Approximate values: calculated results with some random noise added.

Going by approximate r2SCAN+rVV10 with HSE06 band edges, the valence offset (film less substrate) for orthorhombic LaScO3(100) with a tetragonal AlInP2(112) [zincblende (110)] overlayer should be about 2.69 eV.
[approximate r²SCAN] The vacancy formation energy for iridium-vacancy-assisted migration of iridium-site rhenium in fcc Ir (Fm-3m, cubic) is about 1.68 eV.
The approximate HSE06 result for the migration barrier (along [0 1 0]) of Pd migration by the interstitial mechanism in YF3 (Pnma, orthorhombic, charge +2, unpaired electrons: 2) (remark: If the spin changes on the way, to 0 unpaired electrons, the barrier in HSE06 could be as low as 1.63 eV) is 2.3 eV.
For C_Ge or C_Si at the Si0.5Ge0.5/Ge(001) heterointerface (0.78·10¹⁴ at./cm²) (remark: the alloy is an ordered stand-in), the approximate r²SCAN segregation energy (from the interior of Si0.5Ge0.5) is 0.01 eV.
For a system consisting of a Sr_{La}-v_{O} pair in rhombohedral LaAlO3 (R-3c, rhombohedral), the approximate PBE0 transition level above valence band (+1/0) is about 4.92 eV.
Result for Y on Al's site next to Zn on Al's site in α-Al2O3 (R-3c), approximate HSE06 level, binding energy (positive if they attract) (between neutral defects): about -0.1 eV.
As for iron sitting on aluminum or gallium sites where the Al0.25Ga0.75N layer meets the underlying GaN(0001) (2.85·10¹⁴ at./cm²), the segregation energy (from the interior of GaN) with approximate HSE06 comes out at -0.02 eV.
The approximate HSE06 with spin–orbit coupling number for the electron barrier from the first layer into the second of the AlGaN (Al fraction 0.8125)/AlGaN (Al fraction 0.375) heterojunction, (0001) orientation, at the in-plane lattice constant of AlN is -0.82 eV.
In this work, the migration barrier (within the (0 0 1) plane) for Zr migration by the vacancy mechanism in YOF (R-3m, rhombohedral, on Y's site, paired with a vacancy of Y, charge -2) (remark: In r2SCAN the search met a form with two or more host atoms on other elements' sites, 3.0 eV under the path's top) at the approximate HSE06 level is about 2.74 eV.
Question: For an Al_{Ga}-Si_{Ga} pair in β-Ga2O3 (C2/m, monoclinic), what is the lowest energy found relative to the nearest pair (charge +1, 4.47 Å apart) in approximate r²SCAN? Answer: about 0.1 eV.
What does approximate r2SCAN+rVV10 with HSE06 band edges give for the conduction offset (film less substrate) of monoclinic ScAl3N4(010) [wurtzite (11-20)] with a ferroelectric orthorhombic HfO2(210) overlayer? -0.6 eV.
The short answer is that the approximate HSE06 with spin–orbit coupling hole barrier from the first layer into the second for Si0.875Sn0.125/Si0.28125Ge0.65625Sn0.0625 on Si0.25Ge0.75(001) is -0.35 eV.
The entry for N_{O} in m-ZrO2 records the approximate HSE06 transition level below conduction band (+4/+2) as 3.55 eV.
The entry for P63/mmc CaIn2P2(10-10) on F-43m InP(110) records the approximate r2SCAN+rVV10 with HSE06 band edges conduction offset (film less substrate) as 0.99 eV.
Evaluating the transition level above valence band (+3/+1) for a Ga_{Zn}-v_{O} pair in B4 ZnO with approximate HSE06 gives about 1.13 eV.
